Estimates, from a fitted model

For each compound: ML-estimated band gap energy [electron volts]; ML-estimated mean atomic volume [Å³]; ML-estimated Young's modulus [GPa]
CsLiSnSe3: 1.99, 32, 23.8
MgSe2: 2.50, 22, 78
lithium zinc manganese oxide (LiZn0.04Mn1.96O4): 1.20, 10.0, 107
zirconium titanium aluminum oxide (Zr3TiAl2O11): 3.96, 10.9, 256
Sc(GaS2)3: 2.56, 22, 66
LiLa5C2Cl10: 2.76, 25, 46.0
terbium sodium oxide (TbNaO2): 5.56, 14.0, 143
copper strontium oxide (Cu0.995Sr0.005O): 1.35, 10.5, 91
lanthanum tin oxide (La2SnO5): 4.32, 15.6, 143
dysprosium cobalt oxide (Dy2Co2O5): 2.24, 11.9, 164
Ag0.25Li0.75MgAs: 1.40, 19.9, 84
MnFeO3: 1.51, 10.2, 189
potassium lutetium cadmium sulfide (KLuCdS3): 3.24, 25, 52
hafnium zirconium selenide (Hf0.5Zr0.5Se2): 1.05, 25, 56
dysprosium niobium tantalum oxide (DyNb0.5Ta0.5O4): 4.58, 12.4, 186
CuIn0.5Al0.5Se2 (I-42d): 1.64, 23, 67
molybdenum ruthenium bromide (Mo0.1Ru0.9Br3): 1.07, 28, 21.1
strontium silver hydride (Sr3AgH7): 2.54, 14.0, 72
Na4ZnP1.3Sb0.7: 1.47, 27, 31.1
AgI3Au: 1.16, 34, 18.7
Ti0.2Er0.8NiMo0.028O3: 2.23, 10.9, 211
Cu0.476K0.204Ag0.3InTe2: 0.90, 31, 37.2
K2Sr0.95Ba0.05V4O12: 2.89, 16.8, 53
Sb1.58As1.42S2: 1.16, 24, 47.2
strontium hafnium titanium oxide (SrHf0.22Ti0.78O3): 3.28, 12.3, 257
Ga3H7C2S: 4.03, 13.0, 21.2
lithium neodymium vanadium selenide (Li2Nd2V2Se9): 0.80, 23, 46.6
Ho3SiAgS7: 2.63, 20, 92
BaTe3Zr: 0.35, 33, 50
TeH3CBr3: 2.59, 21, 12.6
Zn4NiO6 (R-3c): 1.87, 10.2, 159
SbSe0.95S0.05Br: 1.87, 28, 26.5